Predictions of a model fitted to DFT for known or invented materials.

According to ML-r²SCAN with HSE06 band edges, Pd on the Pa site in PaAgKTe3 (space group Cmcm, orthorhombic) (remark: further charges may be stable) has a (+1/0) thermodynamic transition level above the valence band edge of 0.36 eV.
According to ML-HSE06, substitutional lanthanum on the calcium site (La_Ca) in CaSc2S4 (calcium scandium sulfide) (space group Pnma) (remark: further charges may be stable) has a (+1/0) thermodynamic transition level above the valence band edge of 2.24 eV.
According to ML-r²SCAN+U, TiGa2Ni3Mo2AsO14 (space group R3m) has a G-modulus of 71 GPa.
At the ML model of a dielectric-dependent hybrid + spin-orbit coupling level, KNbO3/La0.5Bi0.5Al0.5Ga0.5O3 on SrTiO3(001) (remark: this method failed a lab check) shows a conduction band lineup (La0.5Bi0.5Al0.5Ga0.5O3 measured from KNbO3) of 1.67 eV.
At the ML-HSE06 + spin-orbit coupling level, the junction between In0.125Al0.375Ga0.5N and InxAl1−xN (x = 0.1875), pseudomorphic on Al0.75Ga0.25N(0001) (remark: this method failed a lab check) shows a valence band lineup (In0.125Al0.375Ga0.5N measured from In0.1875Al0.8125N) of 0.21 eV.
According to ML-r2SCAN, intermetallic OsNi2Ga4 (space group R-3m) has a resistivity ρ at 300 K of 13.1 micro-ohm cm.
At the ML-HSE06 level, substitutional silicon on the gallium site (Si_Ga) in ordered CuGa0.5Al0.5Se2 (space group I-42m) (remark: further charges may be stable) shows a (+1/0) thermodynamic transition level above the valence band edge of 1.37 eV.
According to an ML model of the study of adsorption in HSE06+D4 (starting from r²SCAN+rVV10's structures), a (100)-oriented surface of Ag2CdGeSe2S2 (space group C2) has an energy change on sulfur adsorption using the HSE06 hybrid functional with Grimme's D4 dispersion of 0.98 eV.
At the ML model of a dielectric-dependent hybrid + spin-orbit coupling level, the junction between SrxPb1−xSnO3 (x = 0.5) and calcium zirconate, pseudomorphic on CaGeO3(001) (remark: this method failed a lab check) shows a conduction band lineup (CaZrO3 measured from Sr0.5Pb0.5SnO3) of 1.74 eV.
At the ML-r2SCAN level, intermetallic YHgCu (space group P63/mmc) shows a predicted bandgap of 0.00 eV.
At the ML-r²SCAN with HSE06 band edges level, substitutional niobium on the zirconium site (Nb_Zr) in polar orthorhombic ZrO2 (remark: further charges may be stable) shows a (0/-1) thermodynamic transition level above the valence band edge of 4.25 eV.
According to ML-r2SCAN, intermetallic SrPtGa2 (space group Cmcm) has a bulk elastic modulus of 64 GPa.